Machine-learning estimates, not calculations

| crystal | method | remark | interface separation energy [J/m²] |
|---|---|---|---|
| Zn(0001)/PtCoO2(01−12) (delafossite structure) interface | ML-predicted r2SCAN+rVV10 | this method has passed no lab check, and failed one on pairs that react | 1.49 |